A fitted model's guesses for possibly hypothetical materials (not calculations):

Q: What does ML-r2SCAN and r2SCAN+rVV10 give for AgScTe2 in P3m1?
A: The ε_s is 19.

Task: estimate the ML-DFT (r2SCAN) result for BaLa7Mg8Ga9Pt14Au in I-4m2.
Answer: ħω_p 3.0 eV

Task: estimate the ML-G0W0 with spin-orbit coupling result for Ti2GeO6 in Ccce.
Answer: estimated energy gap 3.3 eV

Task: estimate the ML-DFT (r2SCAN) result for a dilute Ga dopant in Al.
Answer: enthalpy of dissolution of the solute from its elemental form 0.3 eV